Learned estimates of DFT results for materials that may not exist (not simulated directly):

formula & symmetry & system & functional & remark & charge-state transition level (+/0) referenced to the VBM [eV] \\
\hline
CuGaS2 (copper thiogallate) & I4/mcm & Si_Ga & ML-DD-RSH-CAM & further charges may be stable & 2.3 \\
Ba2Gd2O5 & Ima2 & Cl_O & ML-HSE06 & further charges may be stable & 3.7 \\
ZrTiO4 & P2/c & Al on Ti's site & ML-r²SCAN with HSE06 band edges & further charges may be stable & 0.8 \\
Cr5Ge2Bi14O40 & P2_1 & V_O & ML-DD-RSH-CAM & further charges may be stable & 3.6 \\
Ti2N2O & P-3m1 & N_i & ML-r²SCAN with HSE06 band edges & further charges may be stable & 0.7 \\
CuGaO2 (copper(I) gallium oxide) & R-3m & Ni_Cu & ML-HSE06 & further charges may be stable & 0.9 \\
CaMoO4 (calcium molybdenum oxide) & I4_1/a & Cl_O & ML-r²SCAN with HSE06 band edges & further charges may be stable & 3.3 \\
ZnGaON & Pca2_1 & F_O & ML-HSE06 & further charges may be stable & 2.7 \\